Rough figures, taken from calculations and perturbed at random

Formula & Space group & System & Theory & Remark & Result \\
\hline
monoclinic HfO2 & - & O_i interstitial beside Ti substituting for Hf & approximate HSE06 & - & energy of the 0/-2 transition above the valence band top 2.16 eV \\
silicon & - & complex of P at a Si site and a C_i interstitial & approximate HSE06 & - & 0/-1 level relative to the VBM 0.89 eV \\
alpha-Al2O3 & R-3c & substitutional Ga on the Al site with the N-on-O substitution as its nearest neighbour & approximate HSE06 & Ga_Al–N_O(+4) may not be converged & thermodynamic charge transition level (+4/+3) from the valence band 0.09 eV \\
HfZrO4 & Pc & Si on Hf's site next to a vacancy of Zr, an ordered alloy & approximate HSE06 & the host may rearrange around Si_Hf–v_Zr(-1); Si_Hf–v_Zr(-4) may not be converged; Si_Hf–v_Zr can rearrange into a lower defect & energy of the -1/-4 transition above the valence band top 1.69 eV \\